ML-r2SCAN+rVV10 with HSE06 band edges predicts that rhombohedral CaPtF6 (01-12) on trigonal Si3N4 (10-10) has a valence-band edge of the film above that of the substrate of -1.99 eV.
ML-r2SCAN+rVV10 with HSE06 band edges predicts that orthorhombic SrCaSn (101) on cubic CrN (100) has a valence-band edge of the film above that of the substrate of 0.88 eV.
ML-r2SCAN+rVV10 with HSE06 band edges gives cubic GeTe (100) on tetragonal CuInS2 (110) a valence-band edge of the film above that of the substrate of 0.91 eV.
ML-r2SCAN+rVV10 with HSE06 band edges predicts that orthorhombic Si2N2O (110) on hexagonal WSe2 (0001) has a valence-band edge of the film above that of the substrate of -1.84 eV.
ML-r2SCAN+rVV10 with HSE06 band edges gives cubic NaCl (100) on chalcopyrite CaGeN2 (001) a valence-band edge of the film above that of the substrate of -2.72 eV.
ML-r2SCAN+rVV10 with HSE06 band edges predicts that Fm-3m LiCl(100) on Pnma CaSnO3(001) has a valence-band edge of the film above that of the substrate of -0.30 eV.
ML-r2SCAN+rVV10 with HSE06 band edges predicts that rhombohedral La4Ti3O12 (10-14) on orthorhombic SrGd2O4 (001) (remark: 4f levels left out) has a valence-band edge of the film above that of the substrate of -0.19 eV.
ML-r2SCAN+rVV10 with HSE06 band edges gives cubic GeTe (100) on rhombohedral RbSmSe2 (0001) (remark: 4f levels left out) a valence-band edge of the film above that of the substrate of -0.22 eV.
ML-r2SCAN+rVV10 with HSE06 band edges predicts that cubic LiCl (100) on zircon-type HfSiO4 (101) has a valence-band edge of the film above that of the substrate of 0.13 eV.
ML-r2SCAN+rVV10 with HSE06 band edges predicts that tetragonal CdGeAs2 (110) on zinc-blende ZnTe (100) has a valence-band edge of the film above that of the substrate of 0.15 eV.
ML-r2SCAN+rVV10 with HSE06 band edges predicts that tetragonal SnF4 (001) on orthorhombic CaCl2 (010) has a valence-band edge of the film above that of the substrate of -3.51 eV.
ML-r2SCAN+rVV10 with HSE06 band edges predicts that antiperovskite Sr3BiN (110) on α-AlAsO4 (01-12) has a valence-band edge of the film above that of the substrate of 4.90 eV.